{"compound": "amorphous Be0.7Y0.3O1.15 on SiGe", "method": "ML-r²SCAN with hybrid band edges", "remark": "a learned potential made the glass; this method failed a lab check", "conduction band offset (CBO, Be0.7Y0.3O1.15 relative to SiGe) [eV]": 2.78}
{"compound": "Al0.7Ga0.3O1.29N0.14/InP interface", "method": "ML-r²SCAN with hybrid band edges", "remark": "a learned potential made the glass; this method failed a lab check", "conduction band offset (CBO, Al0.7Ga0.3O1.29N0.14 relative to InP) [eV]": 1.84}
{"compound": "Sr0.6La0.4O0.87N0.22/InGaAs2 interface", "method": "ML-r²SCAN with hybrid band edges", "remark": "a learned potential made the glass; this method failed a lab check", "conduction band offset (CBO, Sr0.6La0.4O0.87N0.22 relative to InGaAs2) [eV]": 1.44}
{"compound": "Sb0.9Nb0.1O1.6/single-layer WSe2 interface", "method": "ML-r²SCAN with hybrid band edges", "remark": "a learned potential made the glass; this method failed a lab check", "conduction band offset (CBO, Sb0.9Nb0.1O1.6 relative to WSe2) [eV]": 0.63}
{"compound": "Sc0.7Fe0.3O1.5/4H-SiC interface", "method": "ML-r²SCAN with hybrid band edges", "remark": "a learned potential made the glass; this method failed a lab check", "conduction band offset (CBO, Sc0.7Fe0.3O1.5 relative to 4H-SiC) [eV]": 0.28}
{"compound": "Nb0.9Mg0.1O1.43N0.61/GaN interface", "method": "ML-r²SCAN with hybrid band edges", "remark": "a learned potential made the glass; this method failed a lab check", "conduction band offset (CBO, Nb0.9Mg0.1O1.43N0.61 relative to GaN) [eV]": 0.21}
{"compound": "amorphous Ga0.6Y0.4O0.91N0.39 on GaN", "method": "ML-r²SCAN with hybrid band edges", "remark": "a learned potential made the glass; this method failed a lab check", "conduction band offset (CBO, Ga0.6Y0.4O0.91N0.39 relative to GaN) [eV]": 0.59}
{"compound": "In0.8Y0.2O1.5/4H-SiC interface", "method": "ML-r²SCAN with hybrid band edges", "remark": "a learned potential made the glass; this method failed a lab check", "conduction band offset (CBO, In0.8Y0.2O1.5 relative to 4H-SiC) [eV]": -1.85}
{"compound": "Ti0.9Lu0.1O1.95/GaN interface", "method": "ML-r²SCAN with hybrid band edges", "remark": "a learned potential made the glass; this method failed a lab check", "conduction band offset (CBO, Ti0.9Lu0.1O1.95 relative to GaN) [eV]": 0.64}
{"compound": "Ge0.7Ta0.3O2.15/Ge interface", "method": "ML-r²SCAN with hybrid band edges", "remark": "a learned potential made the glass; this method failed a lab check", "conduction band offset (CBO, Ge0.7Ta0.3O2.15 relative to Ge) [eV]": 1.77}
{"compound": "Ti0.9Ba0.1O1.95/Ge interface", "method": "ML-r²SCAN with hybrid band edges", "remark": "a learned potential made the glass; this method failed a lab check", "conduction band offset (CBO, Ti0.9Ba0.1O1.95 relative to Ge) [eV]": 1.32}
{"compound": "Al0.9Sn0.1O1.13N0.28/single-layer MoS2 interface", "method": "ML-r²SCAN with hybrid band edges", "remark": "a learned potential made the glass; this method failed a lab check", "conduction band offset (CBO, Al0.9Sn0.1O1.13N0.28 relative to MoS2) [eV]": 1.19}
{"compound": "amorphous Zn0.9La0.1O1.05 on monolayer WS2", "method": "ML-r²SCAN with hybrid band edges", "remark": "a learned potential made the glass; this method failed a lab check", "conduction band offset (CBO, Zn0.9La0.1O1.05 relative to WS2) [eV]": 0.53}
{"compound": "Al0.7Ga0.3O1.09N0.27/4H-SiC interface", "method": "ML-r²SCAN with hybrid band edges", "remark": "a learned potential made the glass; this method failed a lab check", "conduction band offset (CBO, Al0.7Ga0.3O1.09N0.27 relative to 4H-SiC) [eV]": -0.04}
{"compound": "Be0.2Ba0.8Se/4H-SiC interface", "method": "ML-r²SCAN with hybrid band edges", "remark": "a learned potential made the glass; this method failed a lab check", "conduction band offset (CBO, Ba0.8Be0.2Se1 relative to 4H-SiC) [eV]": 0.12}
{"compound": "Nb0.5Sn0.5O1.37P0.59/GaN interface", "method": "ML-r²SCAN with hybrid band edges", "remark": "a learned potential made the glass; this method failed a lab check", "conduction band offset (CBO, Nb0.5Sn0.5O1.37P0.59 relative to GaN) [eV]": 0.84}
{"compound": "Nd0.6Hf0.4O1.7/GaAs interface", "method": "ML-r²SCAN with hybrid band edges", "remark": "a learned potential made the glass; this method failed a lab check; 4f levels left out", "conduction band offset (CBO, Nd0.6Hf0.4O1.7 relative to GaAs) [eV]": 2.00}
{"compound": "amorphous Ge0.9Zr0.1O2 on 4H-SiC", "method": "ML-r²SCAN with hybrid band edges", "remark": "a learned potential made the glass; this method failed a lab check", "conduction band offset (CBO, Ge0.9Zr0.1O2 relative to 4H-SiC) [eV]": 0.19}
{"compound": "Ba2O3/Ga2AsP interface", "method": "ML-r²SCAN with hybrid band edges", "remark": "a learned potential made the glass; this method failed a lab check", "conduction band offset (CBO, Ba2O3 relative to Ga2AsP) [eV]": 0.82}
{"compound": "La0.7Ca0.3O1.35/Si interface", "method": "ML-r²SCAN with hybrid band edges", "remark": "a learned potential made the glass; this method failed a lab check", "conduction band offset (CBO, La0.7Ca0.3O1.35 relative to Si) [eV]": 1.56}
{"compound": "MgTiO3/InAs interface", "method": "ML-r²SCAN with hybrid band edges", "remark": "a learned potential made the glass; this method failed a lab check", "conduction band offset (CBO, MgTiO3 relative to InAs) [eV]": 2.56}
{"compound": "Sn0.6Ta0.4O2.2/GaP interface", "method": "ML-r²SCAN with hybrid band edges", "remark": "a learned potential made the glass; this method failed a lab check", "conduction band offset (CBO, Sn0.6Ta0.4O2.2 relative to GaP) [eV]": -0.36}
{"compound": "Zn0.6Ti0.4O1.4/InGaAs2 interface", "method": "ML-r²SCAN with hybrid band edges", "remark": "a learned potential made the glass; this method failed a lab check", "conduction band offset (CBO, Zn0.6Ti0.4O1.4 relative to InGaAs2) [eV]": 1.87}
{"compound": "amorphous Hf0.8Al0.2O1.9 on InAlAs2", "method": "ML-r²SCAN with hybrid band edges", "remark": "a learned potential made the glass; this method failed a lab check", "conduction band offset (CBO, Hf0.8Al0.2O1.9 relative to InAlAs2) [eV]": 1.93}